Surrogate-model predictions for known or invented materials (not simulated directly).

Crystal	Method	Density [g/cm³]
Al₂O₃–MgO–SiO₂–TiO₂ glass (29 mol% Al₂O₃, 33.5 mol% MgO, 25.8 mol% SiO₂, 11.6 mol% TiO₂)	an ML model of a learned potential	2.81
La₂O₃–SiO₂–MgO glass (43.9 mol% La₂O₃, 50.4 mol% SiO₂, 5.8 mol% MgO)	an ML model of a learned potential	5.08
SiO₂–Al₂O₃–La₂O₃ glass (81 mol% SiO₂, 13.7 mol% Al₂O₃, 5.4 mol% La₂O₃)	an ML model of a learned potential	2.68
Ga₁₂As₃₅Sb₆Se₃₇S₁₀ glass (at.%)	an ML model of a learned potential	4.46
amorphous Al63As35Mg2 oxide	an ML model of a learned potential	3.29
MgO–Al₂O₃–Sc₂O₃–SiO₂ glass (66.2 mol% MgO, 25.3 mol% Al₂O₃, 4.5 mol% Sc₂O₃, 3.9 mol% SiO₂)	an ML model of a learned potential	2.97
amorphous Ge31Ga23Te19Se27	an ML model of a learned potential	4.91
amorphous Ga28Si72	an ML model of a learned potential	4.04
amorphous Si73Ti27 oxide	an ML model of a learned potential	2.48
As₄₆Sb₁₇Te₂₄S₁₃ glass (at.%)	an ML model of a learned potential	5.04
Si₁₈As₃₅Se₂₇S₂₀ glass (at.%)	an ML model of a learned potential	3.21
amorphous Al71La20Si9 oxide	an ML model of a learned potential	3.72
Ga₈Ge₂₉Te₂₇S₃₆ glass (at.%)	an ML model of a learned potential	4.16
Si₉Te₇₁S₂₀ glass (at.%)	an ML model of a learned potential	4.88
amorphous Sb57Al32Mg11 oxide	an ML model of a learned potential	4.09
Al₂O₃–SiO₂–SrO glass (61.3 mol% Al₂O₃, 25.8 mol% SiO₂, 12.9 mol% SrO)	an ML model of a learned potential	2.96
Si₀.₉Y₀.₁O₁.₇N₀.₁₇ glass	an ML model of a learned potential	2.56
Ge₁₇Si₈Te₇₅ glass (at.%)	an ML model of a learned potential	5.10
Si₂₀Sb₅Se₇₅ glass (at.%)	an ML model of a learned potential	3.62
Cs₁₇Sb₁₃S₇₀ glass (at.%)	an ML model of a learned potential	3.36
SiO₂–Y₂O₃–Ta₂O₅–TiO₂ glass (82.2 mol% SiO₂, 8.3 mol% Y₂O₃, 2.8 mol% Ta₂O₅, 6.7 mol% TiO₂)	an ML model of a learned potential	2.90
Ga₂₇Ge₃₂Se₄₁ glass (at.%)	an ML model of a learned potential	4.71
SiO₂–Al₂O₃–Y₂O₃ glass (62.1 mol% SiO₂, 30.3 mol% Al₂O₃, 7.6 mol% Y₂O₃)	an ML model of a learned potential	2.81
SiO₂–Sc₂O₃ glass (92.5 mol% SiO₂, 7.5 mol% Sc₂O₃)	an ML model of a learned potential	2.31
amorphous Sc41Al36La23 oxide	an ML model of a learned potential	4.29
amorphous Y35Si29Sr26Sc10 oxide	an ML model of a learned potential	4.15
amorphous Ti43Al39Sb18 oxynitride with 34% N	an ML model of a learned potential	4.24
amorphous La53Al36Si11 oxide	an ML model of a learned potential	4.86
Sb₁₆Se₁₆S₆₈ glass (at.%)	an ML model of a learned potential	3.21
amorphous Si17Sb7Se57Te19	an ML model of a learned potential	4.13
amorphous As40Ge11Se44S5	an ML model of a learned potential	4.13
Si₀.₈₇Ti₀.₁₃O₁.₄₈N₀.₃₅ glass	an ML model of a learned potential	2.50